# Estimates from a network trained on simulations for real and hypothetical materials (not simulated directly)

PdV2Br12 in P21 by ML-r2SCAN+U+rVV10 → estimated energy band gap 0.9 eV
Zn3YLi3Br12 in P-4m2 by ML-r2SCAN+rVV10 → estimated energy band gap 3.9 eV
non-crystalline germanium-silicon-arsenic-antimony-tellurium (8 at.% Ge, 4 at.% Si, 9 at.% As, 41 at.% Sb and 38 at.% Te) by ML-HSE06 hybrid DFT (remark: a learned potential made the glass) → estimated band gap E_g excluding band-tail states 1.2 eV
Rh3MnSm2Ge4 in P-4m2, neutral germanium vacancy, Ge-rich limit by ML-r2SCAN meta-GGA → formation enthalpy 2.0 eV
Si3BN5 in P-62c by ML-r2SCAN meta-GGA → formation enthalpy -1.2 eV/atom
Cu3Sb/amorphous Al2O3 gate stack by ML-r2SCAN meta-GGA (remark: a learned potential made the glass; this method failed a lab check) → Φ_m,eff 4.4 eV
CdRb2H4 in Pnma by ML-DD-r2SCANH with spin-orbit coupling → estimated energy band gap 6.4 eV
F solute in Co at 500 K by ML-r2SCAN meta-GGA → grain boundary segregation free energy -1.3 eV